Surrogate-model predictions

According to surrogate r²SCAN+rVV10, the hexagonal TaB2(10-12)/trigonal BaZnO2(10-12) interface (remark: this method failed a lab check: work of separation) has a work per unit area to separate the interface into two free surfaces of 2.5 J/m2.
At the surrogate r²SCAN+rVV10 level, the cubic PrB6(111)/TaN(10-10) [P-6m2] interface shows a work per unit area to separate the interface into two free surfaces of 1.5 J/m2.
According to surrogate r²SCAN+rVV10, the cubic Mo(111)/cubic SrHg(100) interface has a work per unit area to separate the interface into two free surfaces of 2.57 J/m2.
At the surrogate r²SCAN+rVV10 level, the cubic ZrRu(100)/rhombohedral RbLuO2(10-14) interface (remark: this method failed a lab check: work of separation) shows a work per unit area to separate the interface into two free surfaces of 1.6 J/m2.